compound	space group	case	theory	remark	result
Ba2CaSb2	P2_1/c, #14	(100) facet, from the bulk band edges	ML-HSE06	-	ionization energy 3.8 eV
Li2MgSi	P-43m, #215	Pr-for-Li substitution (PrLi)	ML-HSE06	further charges may be stable; 4f levels left out	transition level above valence band (+1/0) 0.4 eV
Bi7O12Sc	C2/c, #15	O vacancy hopping, ion charge: -2, path: the easiest	ML-r²SCAN on a learned potential's paths	-	migration barrier 0.7 eV
Au2Co3Cu8In4Y2	I-4m2, #119	-	ML-r2SCAN	-	estimated band gap 0.0 eV
GeP15Pd48	Fm-3m, #225	-	ML-r2SCAN	-	estimated band gap 0.0 eV
O2Sn	P4_2/mnm, #136	H interstitial defect (H_i)	ML-HSE06	further charges may be stable	transition level above valence band (+1/0) 2.8 eV
scandium phosphide on a c-BN(001) substrate	-	-	ML-r2SCAN	-	interface energy 3.5 J/m²
amorphous Ta59Al34Te7 oxide	-	-	ML-r²SCAN+rVV10	a learned potential made the glass	Young's modulus 95 GPa
CsTi2OBi2	P4/mmm	(001) surface	ML-r²SCAN+rVV10	-	work function 1.4 eV
Ga4H3LiO8	Pm, #6	-	ML-r2SCAN	-	static dielectric constant 11
AsGe5In5P4Sn5	Pm, #6	-	ML-r²SCAN+rVV10	without LO-TO splitting	highest zone-center phonon frequency 334 cm-1
MnSe4Zn3	I-42m, #121	neutral missing Mn atom (VMn), Mn-rich limit	ML-r²SCAN+rVV10	-	formation energy 3.7 eV
scandium antimonide on a c-BN(110) substrate	-	-	ML-r²SCAN with HSE06 band edges	this method failed a lab check	electron barrier 2.8 eV
BF6Rh	P-1, #2	-	ML-r²SCAN+rVV10	-	mean electron effective mass 5 m_e
glassy SiScTiOxNy (Si:Sc:Ti = 83:10:7, O:N = 94:6)	-	-	ML-r2SCAN	a learned potential made the glass	formation energy -2.9 eV/atom
Bi in Pt at 550 K	-	-	ML-r2SCAN	-	free energy of segregation to grain boundaries -0.7 eV
O8Th3Zr	P2, #3	-	ML-r²SCANh	-	static dielectric constant 24
1L-ZrS2/1T-TaS2 interface	-	-	ML-r²SCAN+rVV10 with HSE06 band edges	this method failed a lab check	electron barrier 0.4 eV
FeNi2PdPt	P21/m	-	ML-r2SCAN	-	plasma frequency 4.9 eV
CrLa8Mg13Ta2Y2	R-3m, #166	-	ML-r2SCAN	-	shear modulus 23 GPa
tantalum(110)/tantalum nitride (10−11) (ε-TaN type) interface	-	-	ML-r²SCAN+rVV10	this method failed a lab check	work of separation 4.3 J/m²
Ba5LaTh25P32	P2/m	-	ML-r2SCAN	-	formation energy -1.6 eV/atom
Ba3Ni3GeP2	Cmc21	-	ML-r2SCAN	-	shear modulus 24 GPa
Fm-3m Yb(110) on F-43m TbNiSb(110)	-	-	ML-r²SCAN+rVV10	this method failed a lab check	work of separation 1.9 J/m²